Estimates, from a fitted model

For each compound: ML-estimated band gap [electron volts]; ML-estimated heat of formation [eV atom⁻¹]; ML-estimated atomic volume [Å³ per atom]
Ge0.74V0.2058As0.0042O2 (space group P42/mnm, no. 136) | 2.78 -2.03 9.63
NaEr0.2Yb0.8P2O7 | 3.87 -2.96 12.81
AlAs0.95P0.05 | 2.16 -0.61 22.6
Sc3InPbS7 | 1.71 -1.57 21.4
H2HfO6P2 | 6.33 -2.38 12.83
Cd3I2O2 | 2.72 -1.06 23.3
Cu0.6Pt0.4Cl2 (copper platinum chloride) | 1.80 -0.67 22.5
Cs2Mg3SnAs3.84Sb0.16 | 0.98 -0.66 29.9
Ho1.99Bi0.01Pt2O7 (holmium bismuth platinum oxide) | 2.05 -2.23 11.89
DyYO3 (dysprosium yttrium oxide) | 5.65 -3.91 14.35
Cs0.9Na0.1Mg4As3 (cesium sodium magnesium arsenide) | 1.48 -0.79 26.3
Ce3Y4S12 (cerium yttrium sulfide) | 1.47 -2.31 22.5
O4S3 | 3.44 -1.02 18.16
As3BFe2O12 | 3.07 -1.66 12.18
Ca2MgOsO6 (calcium magnesium osmium oxide) | 0.72 -2.49 11.43
Cs2LiBi4F15 (cesium lithium bismuth fluoride) | 4.63 -2.58 16.95